Surrogate-model predictions

## Pnma SrCaGe(001) on Imm2 SrSi6N8(010)
ML-r2SCAN+rVV10 results
work of interfacial separation: 1.63 J m⁻²

## orthorhombic Ag₂SiO₃(001)/rhombohedral Sb₂Te₂Se(0001)
ML-r2SCAN+rVV10 results
work of interfacial separation: 0.54 J m⁻²

## 4H SiC(0001)B on P21/m V2O5(001)
ML-r2SCAN+rVV10 results
work of interfacial separation: 1.56 J m⁻²

## P6322 Ni3N(10-11) on P213 RhSi(111)
ML-r2SCAN+rVV10 results
work of interfacial separation: 4.11 J m⁻²